Learned estimates of DFT results (not first-principles results):

Crystal & Space group & Functional & Strongest infrared line's intensity [km/mol] \\
\hline
BaGeBAsO$_7$ & P3$_2$21, trigonal & ML-r2SCAN meta-GGA & 1931 \\
Cu$_2$ZnCl$_4$ & I-42m, tetragonal & ML-r2SCAN+rVV10 and r2SCAN & 255 \\